ML-r2SCAN+rVV10 with HSE06 band edges gives cubic Na$_{2}$Se (110) deposited on monoclinic As$_{2}$Se$_{3}$ (010) a VBM of Na$_{2}$Se relative to As$_{2}$Se$_{3}$ of -0.25 eV.
ML-r2SCAN with hybrid band edges predicts that 4H-SiC covered by a-Sn$_{0.8}$Sm$_{0.2}$O$_{1.38}$N$_{0.35}$ (remark: a learned potential made the glass; this method failed a lab check; 4f levels left out) has an electron tunneling barrier of -1.60 eV.
ML-r2SCAN+rVV10 with HSE06 band edges gives R-3c NaNO3(10-11) on P63/mmc WSe2(0001) a VBM of NaNO$_{3}$ relative to WSe$_{2}$ of -2.77 eV.
ML-r2SCAN+rVV10 predicts that the (01-1) surface of RbNa2SbSe3 (space group P-1) has a surface energy γ of 0.28 J m⁻².
ML-r2SCAN predicts that the Mn$_{2}$Mg$_{2}$Sn$_{3}$(101) surface (space group Pnma, orthorhombic) has a surface energy γ of 0.74 J m⁻².
an ML model of a dielectric-dependent hybrid + spin-orbit coupling gives BiAlO3/Sr0.5Pb0.5Hf0.25Ti0.75O3 on SrZr0.25Ti0.75O3(001) (remark: this method failed a lab check) a CBM of Sr$_{0.5}$Pb$_{0.5}$Hf$_{0.25}$Ti$_{0.75}$O$_{3}$ relative to BiAlO$_{3}$ of 0.34 eV.
an ML model of the study of adsorption in HSE06+D4 (starting from r2SCAN+rVV10's structures) predicts that the In$_{5}$O$_{2}$(510) surface (space group C2/c, monoclinic) has a CO adsorption energy (HSE06+D4) of -0.37 eV.
ML-HSE06 on a learned potential's paths gives Va$_{Zn}$ migration in ZnHfO$_{3}$ (space group R3c, rhombohedral) (ion charge: 2, path: the easiest) a barrier height for migration of 1.91 eV.
ML-r2SCAN+U gives H$_{6}$C$_{2}$N$_{3}$Cl$_{2}$O$_{4}$ (space group P$\bar{1}$, triclinic) a predicted VBM–CBM gap of 3.77 eV.
ML-r2SCAN+rVV10 gives ordered BaTeSe$_{3}$ (space group Pc, monoclinic) a rigidity modulus of 12.3 GPa.
ML-r2SCAN gives BaPdBr$_{4}$ (space group I4/mcm, tetragonal) an electronic contribution to the dielectric constant of 3.83.
ML-r2SCAN+rVV10 gives amorphous Ga$_{0.22}$In$_{0.13}$Ge$_{0.1}$Te$_{0.55}$ (remark: a learned potential made the glass) a mass per unit volume of 5.50 g/cm3.